Estimated by a model fitted to DFT

{"compound": "AlTi₄N₃(0001) on Cd₂GeAs₄(001)", "method": "ML-predicted r²SCAN+rVV10", "remark": "this method failed a lab check: work of separation", "work per unit area to separate the interface into two free surfaces [J/m^2]": 2.8}
{"compound": "diniobium carbide (201) on Pm(0001)", "method": "ML-predicted r²SCAN+rVV10", "work per unit area to separate the interface into two free surfaces [J/m^2]": 3.2}
{"compound": "P4/mmm TiAl(101) on Pa-3 PdAs2(111)", "method": "ML-predicted r²SCAN+rVV10", "work per unit area to separate the interface into two free surfaces [J/m^2]": 2.9}
{"compound": "Pnma NaMgF3(010) on Pm-3m LaAlO3(100)", "method": "ML-predicted r²SCAN+rVV10", "work per unit area to separate the interface into two free surfaces [J/m^2]": 1.9}